Estimates, from a fitted model

# ML-estimated elastic stiffness constant C11 [GPa]; ML-estimated rigidity modulus [GPa]; ML-estimated thermal conductivity [W/(cm K)]
KBiS2O8 | 78, 23.9, 0.0150
Na3Sr3LaSi3O12 | 130, 43.0, 0.0137
Nb0.1Mo0.9 | 460, 124, 1.05
lithium chlorate | 52, 15.5, 0.0171
RbKSO4 | 52, 14.8, 0.0113
Fe0.3Rh0.7 | 320, 110, 0.408
P6422 Pb2V | 90, 26.4, 0.0280
MgAl2 | 100, 27.6, 1.49
BaMg0.19Ta0.81O3 | 250, 76, 0.0208
R-3m Co13Br2 | 190, 53, 0.295
Ni0.9977Ag0.0023 | 260, 82, 1.72
SnTaSr4NO3 | 140, 43.4, 0.0215
Fm-3m Li2AgBiH6 | 47, 15.1, 0.0174
FeAl2S4 | 120, 29.7, 0.0280
VNbSc | 140, 29.5, 0.156
BiNbTi | 170, 42.8, 0.056
PtNbMn | 290, 89, 0.123
PtTiNb | 300, 72, 0.120
CaKr | 30, 9.1, 0.493
Sm0.4Gd1.6SO2 | 200, 62, 0.0433
FeTl2Mn3O8 | 170, 39.0, 0.0221
WPb2VTbO9 | 130, 36.7, 0.0107
FeTiNb0.99Ta0.01O6 | 290, 82, 0.0335
La6BaSe10 | 100, 30.9, 0.0089